Machine-learning estimates for possibly hypothetical materials (not simulated directly).

## Rb<sub>2</sub>B<sub>6</sub>Sb<sub>2</sub>PS<sub>15</sub> [P-1]
ML-r2SCAN+rVV10 results
effective mass of electrons: 3.7 m0

## CuCd<sub>8</sub>Mg<sub>7</sub>O<sub>16</sub> [I4<sub>1</sub>22]
ML-r2SCAN results
effective mass of electrons: 1.50 m0

## Si<sub>3</sub>B<sub>10</sub>C [Cm]
ML-r2SCAN+rVV10 results
effective mass of electrons: 0.54 m0

## AgHfS2F [P21/m]
ML-r2SCAN results
effective mass of electrons: 0.75 m0

## Cs7NbSn3Sb5 [P-1]
ML-r2SCAN+rVV10 results
effective mass of electrons: 2.67 m0

## Bi<sub>6</sub>GeTe<sub>10</sub> [R-3m]
ML-r2SCAN+rVV10 results
effective mass of electrons: 0.231 m0

## La8Gd4Ta6V3Se15O12 [C2]
ML-r2SCAN results
effective mass of electrons: 3.9 m0

## CdKRbBr<sub>4</sub> [P2<sub>1</sub>/m]
ML-r2SCAN+rVV10 results
effective mass of electrons: 0.42 m0